Approximate values from a learned model for known or invented materials (not simulated directly)

When BaY4Cu5 (space group P4/mmm) is calculated with ML-r²SCAN, the reflectivity at 550 nm is 39 %.
When IAuF6 (space group P-1) is calculated with ML-r²SCAN, the specific heat capacity at constant volume cV (T = 298 K) is 0.39 J g⁻¹ K⁻¹.